ML estimates for possibly hypothetical materials.

When orthorhombic KCuZrS3 (Cmcm) is calculated with ML-r2SCAN (remark: without LO-TO splitting), the highest optical phonon frequency at Γ is 333 1/cm.

When orthorhombic Pa2TaVSe4 (Pnma) is calculated with ML-r2SCAN, the E_form is -1.11 eV/atom.

We ran ML-HSE06 + SOC on In0.1875Ga0.8125N/ZnO on GaN(0001) (remark: this method failed a lab check) and found that its electron barrier from In0.1875Ga0.8125N into ZnO is 0.16 eV.

We ran ML-r2SCAN+rVV10 on a CsH (100) (Fm-3m)/AlInP2 (112) (P-4m2) [zincblende (110)] stack (remark: this method failed a lab check) and found that its ideal work of separation (W_sep) is 0.39 J m⁻².

We ran ML-r2SCAN+rVV10 on CuF(OH) (2L) (remark: this method failed a lab check) and found that its work of adhesion (Wad) is 0.862 J m⁻².

We ran ML-r2SCAN on the (102) surface of ScPdRh6 (P4/mmm) and found that its surface energy per unit area is 2.16 J m⁻².

When Ge on Sb's site in MgGeSb2 (I-42d) is calculated with ML-HSE06 (remark: further charges may be stable), the acceptor ionization energy (0/-1) is 0.14 eV.

When the (211) surface of LaCuGe3 (Pm-3n) is calculated with ML-PBEsol, the work function is 3.90 eV.

We ran ML-r2SCAN+U on the (0 1 1) surface of monoclinic Ac8Re3IrO24 (P2_1/c) (from the bulk band edges) and found that its IP is 4.61 eV.

When orthorhombic MgPd5As2 (Immm) is calculated with ML-r2SCAN, the bulk modulus is 129 GPa.

We ran ML-r2SCAN on Mg2Er in contact with α-Ga2O3 (0001) and found that its energy per unit interface area is -6.30 J m⁻².

We ran ML-r2SCAN on NaSn2LaSe4 (Imma) and found that its shear elastic modulus is 24.3 GPa.